Machine-learning estimates, not calculations

[surrogate HSE] β-Si3N4 (space group P63/m), Fe on Si's site next to Zr on Si's site (remark: shallow levels aren't counted): ε(-1/-2) − Ev = 3.73 eV